Formula  Space group  System  Method  Remark  Result
Ni3Zr on amorphous ZrO2 with 2 O/nm² between them  -  -  ML-r2SCAN  a learned potential made the glass  unrelaxed W_sep 3.64 J/m^2
MgMn3O10TeW  P-31c  -  ML-HSE06, on the structure from r2SCAN+U  -  electronic contribution to the dielectric constant 4.23
Ca-Cu-Zn compound Ca2Cu15Zn2  R-3m  (0001)-oriented surface  ML-RPBE  -  E_ads(H) from RPBE -0.29 eV
C4Cl3Sc  Pm-3m  -  ML-r2SCAN  -  formation energy per atom -0.44 eV atom⁻¹
La-Nd-Sc compound LaNd4Sc  C2/m  -  ML-r2SCAN  -  compression modulus 30.3 GPa
C7Hf15N14Sr3  Cmcm  -  ML-r2SCAN  -  formation energy per atom -1.50 eV atom⁻¹
U-Mn-In compound U2Mn5In  Pbam  (201)-oriented surface  ML-r2SCAN  -  vacuum work function 3.75 eV
lanthanum manganese ruthenium nitride (La3Mn11Ru3N8)  R3  (0001)-oriented surface  ML-RPBE  -  E_ads(S) from RPBE -2.23 eV
nickel aluminum germanide (Ni3Al2Ge)  Cmmm  (110)-oriented surface  ML-r2SCAN  -  vacuum work function 4.65 eV
MoO6Ra2Si  I4/mmm  -  ML-r2SCAN+U and HSE06  -  εs 24.0
film of Cd(0001) on YTaO4(010)  -  -  ML-r2SCAN+rVV10 with HSE06 band edges  -  n-type barrier height 0.96 eV
barium tetraborate  Pmn2_1  hydrogen at the oxygen position (HO), in the growth that favours it most  ML-r2SCAN with HSE06 band edges  further charges may be stable  defect formation energy E^f for a mid-gap Fermi level 1.72 eV
C2Ca9Sb2Te  P-3m1  -  ML-r2SCAN  -  estimated band gap 0.00 eV
Pd2Pt14Te15Ti  Cm  Pt–Pd exchange defect, charge: 0  ML-r2SCAN  -  formation energy of a pair of neighbouring anti-site defects 0.06 eV
YGe(010) [Cmcm]/MgGeN2(010) [Pna2_1] contact  -  -  ML-r2SCAN+rVV10 with HSE06 band edges  this method failed a lab check  n-type barrier height 1.67 eV
B4Fe2GeS16Sr6  P2_1/m  strontium vacancy (VSr)  ML-HSE06  further charges may be stable  (0/1−) defect level above the top of the valence band 0.52 eV
ML MoS2 in contact with Pt(111)  -  -  ML-r2SCAN+rVV10  -  unrelaxed work of adhesion 1.22 J/m^2
LiPd(0001) [P-6m2]/PbS(100) [Fm-3m] contact  -  -  ML-r2SCAN+rVV10 with HSE06 band edges  this method failed a lab check  n-type barrier height -0.10 eV
Ni7Ag4TeP7Ru  P21/m  -  ML-r2SCAN  -  electron-phonon resistivity at 300 K 43.9 μΩ·cm
Cs2PtCl6(110) [Fm-3m]/Bi2In4S9(100) [P2_1/m]  -  -  ML-r2SCAN+rVV10  this method failed a lab check  work of separation 0.19 J/m^2
ML phosphorene in contact with PdBi2  -  -  ML-r2SCAN+rVV10 with HSE06 band edges  this method failed a lab check  n-type barrier height 0.33 eV
Cs4Au6S5  P31m  (10-11) surface  an ML model of the study of adsorption in HSE06+D4 (starting from r2SCAN+rVV10's structures)  -  E_ads of CO (HSE06+D4) -0.50 eV
amorphous Al47Sc35Te18 oxide  -  -  ML-r2SCAN  a learned potential made the glass  E_form -2.95 eV atom⁻¹
Pd5Si4Sn  Cmmm  -  ML-r2SCAN  -  estimated band gap 0.00 eV
F7K3Si  P4/mbm  -  ML-HSE06  -  estimated band gap 8.52 eV
amorphous B61Ti39 oxide  -  -  ML-r2SCAN+rVV10  a learned potential made the glass  Young's modulus (Y) 62 GPa
non-crystalline Si26.2B6.5La5.8O43.1N18.5  -  -  ML-r2SCAN with HSE06's shift  a learned potential made the glass; this method failed a lab check  estimated band gap energy by the Tauc method 5.24 eV
non-crystalline Ti/Al-doped GeO2 (11 cation % Ti and 5 cation % Al)  -  -  an ML model of a learned potential  -  mass density ρm 3.19 g cm⁻³
monolayer PtS2 on Zn(10-10)  -  -  ML-r2SCAN+rVV10  -  unrelaxed work of adhesion 0.51 J/m^2
Bi3Ca in contact with a-HfO2, with 2 interfacial O atoms per nm²  -  -  ML-r2SCAN  a learned potential made the glass  unrelaxed W_sep 2.30 J/m^2
ordered Ga0.5Al0.5Sb  I-42d  tin at the antimony position (SnSb), in the growth that favours it most  ML-r2SCAN+rVV10 with HSE06 band edges  further charges may be stable  defect formation energy E^f for a mid-gap Fermi level 0.32 eV
InN2P (010) surface  Pmc2_1  from the bulk band edges  ML-r2SCAN  -  valence band maximum below the vacuum level 4.61 eV